Task: estimate the ML-r2SCAN+rVV10 result for the (0001) face of Cr2Se [No. 164].
Answer: workfunction 4.79 eV